Surrogate-model predictions

- monoclinic HfO2, Fe atom occupying a Hf site paired with Sr substituting for Hf: ML-estimated HSE06 complex binding energy with E_F at mid-gap -0.13 eV